LaInMo$_2$P$_6$ in Cmmm, orthorhombic; ML-DFT-r2SCAN; states at the Fermi level: 0.288 per eV per atom